Estimated by a model fitted to DFT

estimated r2SCAN+rVV10 gives the monoclinic MoO2 (10-1)/rhombohedral BaSnF6 (01-12) interface (remark: this method failed a lab check: work of separation) a W_sep of 0.72 J m⁻².